Machine-learning estimates, not calculations

1. Sr (111) in contact with LaAlO3 (11−20): ML-predicted r2SCAN+rVV10 (remark: this method failed a lab check: a work of adhesion's change between two substrates) work of separation 0.92 J/m²
2. Fm-3m Pt(111) on R-3 MgPdF6(0001): ML-predicted r2SCAN+rVV10 (remark: this method failed a lab check: work of separation) work of separation 1.8 J/m²